Surrogate-model predictions

Compound	Functional	Remark	Work of separation [J/m²]
Cu (111)/PdSb₂ (100)	surrogate r2SCAN+rVV10	-	1.88
R-3 ZnSnF6(01-12) on Cm ScAl3N4(010) [wurtzite (11-20)]	surrogate r2SCAN+rVV10	-	2.09
Ta₄N₅ (100)/SrIn₂P₂ (0001)	surrogate r2SCAN+rVV10	this method failed a lab check: work of separation	2.25
P63/mmc WB2(0001) on Fm-3m SrSe(100)	surrogate r2SCAN+rVV10	this method failed a lab check: work of separation	1.28
Mo₃Te₄ (101̄1)/Bi₂Ir₂O₇ (100)	surrogate r2SCAN+rVV10	-	1.11
Ag₅SbS₄ (010)/Bi₂O₂Se (103)	surrogate r2SCAN+rVV10	-	0.57
LaPb₃ (110)/Ti₃O (101̄1)	surrogate r2SCAN+rVV10	-	2.51
Fm-3m Al(111) on Fd-3m HfW2(100)	surrogate r2SCAN+rVV10	-	4.74
Gd₂BiO₂ (103)/CaMg₂N₂ (0001)	surrogate r2SCAN+rVV10	this method failed a lab check: work of separation	0.86
NbSi₂ (101̄0)/Ag₂GeO₃ (011)	surrogate r2SCAN+rVV10	this method failed a lab check: work of separation	2.84
ScB₂ (112̄0)/Nb₅N₆ (101̄2)	surrogate r2SCAN+rVV10	-	3.27
Bi (0001)/TmOI (001)	surrogate r2SCAN+rVV10	this method failed a lab check: work of separation	0.3
Pd (100)/BeSiN₂ (100)	surrogate r2SCAN+rVV10	this method failed a lab check: work of separation	2.77
GaP (100)/SrTiN₂ (001)	surrogate r2SCAN+rVV10	-	1.34
P21/m Nb2Se3(10-1) on Fm-3m AcH2(111)	surrogate r2SCAN+rVV10	-	1.32
Pm-3m SrTl(100) on P63/mmc Ti3AlC2(0001)	surrogate r2SCAN+rVV10	-	2.63
Li (111)/Ti₅Si₃ (0001)	surrogate r2SCAN+rVV10	-	1.88
TiAl (101)/PdGa (110)	surrogate r2SCAN+rVV10	-	3.28
I-42m Cu2ZnGeS4(001) on R-3m RbSmO2(10-14)	surrogate r2SCAN+rVV10	-	0.87
Ti₃InN (100)/AuBr (001)	surrogate r2SCAN+rVV10	this method failed a lab check: work of separation	1.37
Bi₂Te₂Se (0001)/CaZn₂As₂ (101̄1)	surrogate r2SCAN+rVV10	-	0.42
Zn (0001)–Nb-terminated Nb₂AlC (0001) interface	surrogate r2SCAN+rVV10	this method has passed no lab check, and failed one on pairs that react	3.43
CuS (0001)/Rh (111)	surrogate r2SCAN+rVV10	-	2.31
Im-3m Cs(100) on Fm-3m ZrO2(111)	surrogate r2SCAN+rVV10	this method failed a lab check: work of separation	0.58